{"compound": "triclinic C₁₃H₁₂MnN₈", "space_group": "P1̄, No. 2", "system": "Mn-site vacancy (V_Mn)", "method": "ML-hybrid DFT (HSE06)", "remark": "further charges may be stable", "acceptor ionization energy (0/-) [eV]": 1.46}
{"compound": "Ge₄₉Se₂₈Sb₂₃ glass", "method": "ML-r2SCAN+rVV10", "remark": "a learned potential made the glass", "Young modulus [GPa]": 41.1}